Approximate values from a learned model for materials that may not exist:

crystal, symmetry, method, predicted band gap [eV]
Mn₂Ir₂Al, "I4/mmm, No. 139", ML-r2SCAN, 0.00
Zr₂Ga₇Fe₁₀Ag₇, "Imm2, No. 44", ML-r2SCAN, 0.00
CsNaB2Br8, R-3, ML-r2SCAN+rVV10, 5.27
Y₄Rh₃In, "Pmm2, No. 25", ML-r2SCAN, 0.00
Y₂CuO₄, "P4/ncc, No. 130", ML-r2SCAN+rVV10, 1.02
LaY2Bi3, P-3m1, ML-r2SCAN+rVV10, 0.00
BaAl₂Si₂O₈ (barium aluminosilicate), "P2₁/c, No. 14", ML-r2SCAN+U, 5.51
Sn₂Ge₂BN₅, "P1̄, No. 2", ML-r2SCAN+rVV10, 1.10
Ta₄GeSn₂, "R3̄m, No. 166", ML-r2SCAN, 0.00
La₇Y₅Mg₃Al₃Pt₄, "R3̄m, No. 166", ML-r2SCAN, 0.00
Y2ScCu2, P4/mbm, ML-r2SCAN, 0.00
CsBa2TaO5, Immm, ML-r2SCAN, 3.54